Q: What does ML-HSE06 give for NaLiBePO4 [C2221]?
A: The formation energy is -2.34 eV/atom.

Task: estimate the ML-r2SCAN+rVV10 result for a neutral vacant tellurium site (VTe) in tetragonal GaScTe₂ [#140] (Te-rich).
Answer: formation energy 2.70 eV

Task: estimate the ML-r2SCAN result for Y2Ga3Ni8Ge2B4 [P42/mnm].
Answer: shear modulus 79 GPa

Task: estimate the ML-r2SCAN result for the (001) monoclinic O₁₃Ti₅W surface [#10].
Answer: adsorption energy of F by r2SCAN 1.71 eV

Task: estimate the ML-r2SCAN result for Sr5C2N6 [C2/m].
Answer: hole mass 2.09 m_e

Q: What does ML-r2SCAN with hybrid band edges give for a 4H-SiC channel with an amorphous Ti₀.₃Hf₀.₇O₂ dielectric (remark: a learned potential made the glass; this method failed a lab check)?
A: The electron barrier is 0.25 eV.

Task: estimate the ML-r2SCAN result for rhombohedral NaSe₄Y₃ [#166].
Answer: predicted band gap 0.00 eV

Task: estimate the ML-r2SCAN result for Ba6La3Ga3Ag4Sn4Au8 [P-6].
Answer: bulk modulus 53 GPa

Q: What does ML-r2SCAN+rVV10 give for Sr6SiN [C2/m]?
A: The formation energy is -0.35 eV/atom.

Task: estimate the ML-HSE06 + spin-orbit coupling result for the Ga₀.₅Al₀.₅N–In₀.₀₆₂₅Al₀.₆₈₇₅Ga₀.₂₅N heterointerface, strained to AlN (0001) (remark: this method failed a lab check).
Answer: electron barrier from the first layer into the second -0.04 eV

Q: What does ML-r2SCAN give for the (011) surface of Ta3Nb2Ge4 [P21/c]?
A: The work function is 4.26 eV.

Q: What does ML-r2SCAN give for Nb7PdSe [P4/nmm]?
A: The predicted band gap is 0.00 eV.

Task: estimate the ML-r2SCAN+rVV10 result for P-421c Pd4Se(001) on Pmc21 ScAlN2(010) [wurtzite (10-10)] (remark: this method failed a lab check).
Answer: work of separation 2.63 J/m²

Task: estimate the ML-HSE06 result for rhombohedral Mg₃O₁₂Se₄Sn [#155].
Answer: predicted band gap 4.41 eV

Q: What does ML-r2SCAN give for orthorhombic CuInMg₂S₄ [#31] (T = 300 K)?
A: The isotopically pure lattice thermal conductivity is 6.8 W/(m K).

Q: What does ML-r2SCAN with HSE06 band edges give for diamond(111) with a FeCo₂Al overlayer (remark: this method failed a lab check)?
A: The electron barrier is 4.22 eV.

Q: What does ML-r2SCAN and r2SCAN+rVV10 give for BaLa6In2Te14 [Cmc21]?
A: The static dielectric constant is 19.9.

Q: What does ML-r2SCAN give for Er6Ni5Si5I [P-6m2]?
A: The shear modulus is 47.6 GPa.

Q: What does ML-HSEsol give for RbThAgAs2 [P-3m1]?
A: The static dielectric constant is 17.1.

Q: What does ML-HSE06 + spin-orbit coupling give for the ZnTe–MgTe₀.₃₇₅Se₀.₆₂₅ heterointerface, strained to InAs (001) (remark: this method failed a lab check)?
A: The electron barrier from the first layer into the second is -0.17 eV.

Q: What does ML-r2SCAN give for monoclinic C₃ScSi₃ [#12]?
A: The bulk modulus is 180 GPa.

Q: What does ML-r2SCAN give for monoclinic CaO₆Sr₂U [#14] (remark: without LO-TO splitting)?
A: The highest zone-center phonon frequency is 725 cm-1.

Q: What does ML-r2SCAN give for paired Ag-on-Mn and Mn-on-Ag antisites in hexagonal Ag₆Mn₆Y [#191] (charge: 0)?
A: The energy to exchange two nearby atoms is -0.02 eV.

Task: estimate the ML-r2SCAN+rVV10 result for amorphous HfO₂-La₂O₃-Nb₂O₅ (19.2 mol% La₂O₃ and 9 mol% Nb₂O₅, balance HfO₂) (remark: a learned potential made the glass).
Answer: formation energy -3.64 eV/atom